According to ML-r²SCAN+rVV10, amorphous 46.1Nb₂O₅-27.8P₂O₅-26.1SiO₂ (mol%) (remark: a learned potential made the glass) has a tensile modulus of 59 GPa.
At the ML-r²SCAN+rVV10 level, a-B₀.₆₈Al₀.₂₄La₀.₀₈O₀.₆₇₃N₀.₅₅₁ (remark: a learned potential made the glass) shows a tensile modulus of 96 GPa.
According to ML-r²SCAN+rVV10, Ge₁₀Ta₉₀ metallic glass (remark: a learned potential made the glass) has a tensile modulus of 149 GPa.
According to ML-r²SCAN+rVV10, a-Sn₁₈As₅Se₅₉Al₁₈ (remark: a learned potential made the glass) has a tensile modulus of 27.2 GPa.
According to ML-r²SCAN+rVV10, amorphous 80.2HfO₂-14.4Y₂O₃-5.4La₂O₃ (mol%) (remark: a learned potential made the glass) has a tensile modulus of 131 GPa.
At the ML-DFT (r2SCAN) level, Fe₉₁B₆P₃ metallic glass (remark: a learned potential made the glass; the modulus is about 15% above a fully relaxed glass's) shows a tensile modulus of 149 GPa.
According to ML-r²SCAN+rVV10, Ta₇₃Ni₂₇ metallic glass (mass density 1.638 g cm⁻³) (remark: a learned potential made the glass) has a tensile modulus of 128 GPa.
According to ML-r²SCAN+rVV10, amorphous Si63Ti37 oxynitride with 31% N (remark: a learned potential made the glass) has a tensile modulus of 119 GPa.
According to ML-r²SCAN+rVV10, amorphous H38Mo24Zr17N21 at 2.820 g/cm³ (remark: a learned potential made the glass) has a tensile modulus of 264 GPa.
According to ML-r²SCAN+rVV10, amorphous Si33Ca33Zr19B15 oxynitride with 28% N (remark: a learned potential made the glass) has a tensile modulus of 90 GPa.
According to ML-r²SCAN+rVV10, amorphous Si42La31Pb17B10 oxynitride with 20% N (remark: a learned potential made the glass) has a tensile modulus of 70 GPa.
At the ML-r²SCAN+rVV10 level, amorphous 44.7In₂O₃-48.5SnO₂-6.8Ga₂O₃ (mol%) (remark: a learned potential made the glass) shows a tensile modulus of 115 GPa.
At the ML-r²SCAN+rVV10 level, a-Ta₀.₄₃Hf₀.₃₇Y₀.₂O₀.₈₄₆N₀.₈₄₆ (remark: a learned potential made the glass) shows a tensile modulus of 143 GPa.
According to ML-DFT (r2SCAN), Ta₅₇Co₂₃B₂₀ metallic glass (remark: a learned potential made the glass; the modulus is about 15% above a fully relaxed glass's) has a tensile modulus of 193 GPa.
At the ML-DFT (r2SCAN) level, Zr₄₀Nb₆₀ metallic glass (remark: a learned potential made the glass; the modulus is about 15% above a fully relaxed glass's) shows a tensile modulus of 75 GPa.
According to ML-r²SCAN+rVV10, a-As₁₁Se₄₆Sb₃₀Te₁₃ (remark: a learned potential made the glass) has a tensile modulus of 18.8 GPa.
According to ML-r²SCAN+rVV10, amorphous 46K₂O-38ZnO-16.1GeO₂ (mol%) (remark: a learned potential made the glass) has a tensile modulus of 35.2 GPa.
At the ML-r²SCAN+rVV10 level, amorphous 22B₂O₃-40.2SiO₂-37.8WO₃ (mol%) (remark: a learned potential made the glass) shows a tensile modulus of 37.8 GPa.
At the ML-r²SCAN+rVV10 level, a-Hf₀.₈₉Zn₀.₁₁O₁.₁₂₉N₀.₅₀₇ (remark: a learned potential made the glass) shows a tensile modulus of 156 GPa.
At the ML-r²SCAN+rVV10 level, a-Sb₉Ge₁₅Te₅₄Se₂₂ (remark: a learned potential made the glass) shows a tensile modulus of 18.4 GPa.
According to ML-DFT (r2SCAN), Ti₄₅Ca₂₈La₂₁W₆ metallic glass (remark: a learned potential made the glass; the modulus is about 15% above a fully relaxed glass's) has a tensile modulus of 31.6 GPa.
According to ML-r²SCAN+rVV10, amorphous Hf63Y21Si10Ta6 oxide (remark: a learned potential made the glass) has a tensile modulus of 130 GPa.
At the ML-r²SCAN+rVV10 level, amorphous Si90P6H4 at 2.336 g/cm³ (remark: a learned potential made the glass) shows a tensile modulus of 112 GPa.
According to ML-r²SCAN+rVV10, a-Ca₀.₅₂Si₀.₄₈O₁.₁₇N₀.₂₀₇ (remark: a learned potential made the glass) has a tensile modulus of 83 GPa.